Neural-network predictions for possibly hypothetical materials.

Task: estimate the ML-r²SCAN, without spin-orbit coupling, over all directions result for orthorhombic ordered Mg0.5Hg0.5O in Pna2_1.
Answer: average electron effective mass 0.29 m_e

Task: estimate the ML-r²SCAN result for NiPdSb6 in C2/m.
Answer: incompressibility 80 GPa